Formula & Space group & Functional & Im ε_inter at ħω = 3 eV \\
\hline
Y₂HoEr₃Nb₂ & No. 74 & ML-r²SCAN & 12.7 \\
Zr3RhPd2Al3 & P-62m & ML-r²SCAN & 13.1 \\